ML estimates for materials that may not exist (not calculations)

Bi$_{15}$F$_8$O$_{28}$Sn$_2$ (C2/c)
functional: ML-r2SCAN+rVV10
CIELAB lightness L*: 45

niobium aluminum nitride (Nb$_4$AlN) (I422)
functional: ML-r²SCAN
CIELAB lightness L*: 79

Hf6Sn7Al16 (Fm-3m)
functional: ML-r²SCAN
CIELAB lightness L*: 83

lanthanum palladium aluminum phosphide (La$_2$Pd$_3$AlP$_4$) (P-4m2)
functional: ML-r²SCAN
CIELAB lightness L*: 73

LiZr$_3$In$_4$ intermetallic (I4/mmm)
functional: ML-r²SCAN
CIELAB lightness L*: 75

Cu$_2$MgMo$_2$Ni$_2$SiSn$_2$ (Cmm2)
functional: ML-r²SCAN
CIELAB lightness L*: 77

Sr$_6$Pd$_2$Au intermetallic (Fmmm)
functional: ML-r²SCAN
CIELAB lightness L*: 84

Sn$_2$AgIr intermetallic (Imm2)
functional: ML-r²SCAN
CIELAB lightness L*: 77

barium zinc gallium phosphide (BaZn$_2$GaP) (I4mm)
functional: ML-r²SCAN
CIELAB lightness L*: 74

La$_8$NiY$_2$ intermetallic (Immm)
functional: ML-r²SCAN
CIELAB lightness L*: 85

Ti2MgZn3Si4 (P-4m2)
functional: ML-r²SCAN
CIELAB lightness L*: 78

Ti$_5$NbAl$_4$ intermetallic (P4/mmm)
functional: ML-r²SCAN
CIELAB lightness L*: 80